Br1 Ca1 H1 O1 [No. 62] was studied in ML-DFT-r2SCAN, where its hole effective mass equals 2.29 mₑ.

Cmcm Hf3AlN(021) on Pm-3m BaSnO3(100) was studied in ML-r2SCAN+rVV10 (remark: this method failed a lab check), where its ideal work of separation (W_sep) equals 3.87 J m-2.

amorphous Si53B28Al12Zr7 oxide was studied in ML-r2SCAN+rVV10 (remark: a learned potential made the glass), where its ΔE_form equals -2.92 eV/atom.

Ag18 Bi5 Mo1 Se18 [No. 143] was studied in ML-r2SCAN+rVV10, where its predicted E_gap equals 0.25 eV.

Within ML-r2SCAN+rVV10 with HSE06 band edges, Ir(111) on YVO4(110) (zircon structure) is found to have a Schottky barrier to the conduction band of 0.72 eV.

Zr20.6Nb6.9Ti2.6La2.6O67.4 glass was studied in ML-r2SCAN+rVV10 (remark: a learned potential made the glass), where its modulus of elasticity in tension equals 120 GPa.

Within ML-DFT-r2SCAN, Pt1 Te4 [No. 12] is found to have a predicted E_gap of 0.00 eV.

Within ML-DFT-r2SCAN, amorphous B55Al25Si20 oxide (remark: a learned potential made the glass) is found to have a DC dielectric constant of 4.25.

Al3 Yb1 [No. 194] was studied in ML-DFT-r2SCAN, where its plasma frequency ωp equals 3.44 eV.

Within ML-r2SCAN+rVV10 with HSE06 band edges, RuAl(110)/β-gallia-type Al2O3(100) is found to have a Schottky barrier to the conduction band of 2.72 eV.

Within ML-r2SCAN with HSE06 band edges, Si(111) with a NbRh overlayer, with W segregation (remark: this method failed a lab check) is found to have a Schottky barrier to the conduction band of 0.53 eV.

Ir3 W1 [No. 125] was studied in ML-DFT-r2SCAN, where its electron-phonon resistivity at 300 K equals 13.3 μΩ cm.

Within ML-DFT-r2SCAN, Sr3PuRe2N8 [P-1] is found to have a shear modulus of 39.6 GPa.

PtSb4S7 [P21/m] was studied in ML-r2SCAN+rVV10 (remark: without LO-TO splitting), where its highest-frequency Γ mode without LO–TO splitting equals 362 1/cm.

Within ML-r2SCAN+rVV10 with HSE06 band edges, Fm-3m Au(100) on Pnnm FeSe2(010) (remark: this method failed a lab check) is found to have a Schottky barrier to the conduction band of 1.30 eV.

Within ML-r2SCAN+U, Co1 Ni1 O4 Zr1 [No. 3] is found to have a predicted E_gap of 2.96 eV.